Neural-network predictions for known or invented materials (not first-principles results)

film of Sr2Nb2O7(010) on hexagonal CuAlO2(10-10) | ML-r2SCAN+rVV10 (remark: this method failed a lab check) | W_sep: 0.72 J/m2